Predictions of a model fitted to DFT

Calculations on triclinic Ba₃Ti₂Si(BO₃)₆ [P1̄] with ML-HSE06, on the structure from r2SCAN yield a HSE06 electronic dielectric constant of 3.25.
With ML-r2SCAN meta-GGA, we obtain for monoclinic Sr₂Ir₂Si [C2/c] an incompressibility of 87 GPa.
Calculations on melt-quenched amorphous silicon yttrium lanthanum oxynitride (Y/(Si+Y+La) = 0.4, La/(Si+Y+La) = 0.18, N/(N+O) = 0.35) with ML-r2SCAN meta-GGA (remark: a learned potential made the glass) yield a predicted gap with tail states of 3.18 eV.
Calculations on a nitrogen atom occupying an oxygen lattice site in anti-Ruddlesden–Popper Ca₄Bi₂O with ML-r2SCAN+rVV10 with HSE06 band edges (remark: further charges may be stable) yield an acceptor ionization energy (0/−1) of 0.00 eV.
Calculations on melt-quenched amorphous tantalum barium lanthanum yttrium oxynitride (Ba/(Ta+Ba+La+Y) = 0.33, La/(Ta+Ba+La+Y) = 0.11, Y/(Ta+Ba+La+Y) = 0.05, N/(N+O) = 0.68) with ML-r2SCAN meta-GGA (remark: a learned potential made the glass) yield an ε_s of 18.1.
With ML-r2SCAN+rVV10 with HSE06 band edges, we obtain for a tellurium self-interstitial in tetragonal CdBeTe₂ [P4̄m2] (remark: further charges may be stable) a charge-state transition level (+1/0) referenced to the VBM of 0.25 eV.
Calculations on Cs4PdGe2O7 [P-1] with ML-r2SCAN meta-GGA (remark: without LO-TO splitting) yield a top zone-centre optical mode of 820 cm^-1.
Calculations on an orthorhombic NbAl₄Tl₃Fe₁₆(112) slab [Cmme] with ML-r2SCAN meta-GGA yield a surface energy per unit area of 1.54 J/m^2.
With ML-HSE06 hybrid DFT, we obtain for an interstitial hydrogen atom in orthorhombic Cd₄OS₃ [Pmn2₁] (remark: further charges may be stable) a charge-state transition level (+1/0) referenced to the VBM of 1.77 eV.
With ML-r2SCAN meta-GGA, we obtain for rhombohedral KLi₆TaO₆ [R3̄m] an electron effective mass m* of 3.1 mₑ.
With ML-r2SCAN meta-GGA, we obtain for a dilute Fe solute in Ni [Im-3m] a solution energy E_sol (elemental solute reference) of -0.24 eV.
With ML-HSE06 + SOC, we obtain for InP/Al₀.₅₆₂₅Ga₀.₄₃₇₅As₀.₉₃₇₅Sb₀.₀₆₂₅ on GaAs(001) (remark: this method failed a lab check) a barrier height for electrons going from the first layer to the second layer of 0.52 eV.
Calculations on a neutral iridium vacancy defect in tetragonal IrCu₈ [I4/mmm] (Ir-rich conditions) with ML-r2SCAN meta-GGA yield an E_f of 0.86 eV.
With ML-r2SCAN+rVV10 with HSE06 band edges, we obtain for the rhombohedral GeSb₂Te₄(0001)/cubic PbTe(100) interface a barrier height for holes going from the film to the substrate of 0.08 eV.
With ML-DFT-LDA, we obtain for hexagonal BaZr₃Ga₂ [P6/mmm] an E_f of -0.28 eV atom⁻¹.
Calculations on tetragonal V₈N(100) on palmierite-type Sr₃V₂O₈(0001) with ML-r2SCAN+rVV10 with HSE06 band edges (remark: this method failed a lab check) yield an electron barrier height of 0.42 eV.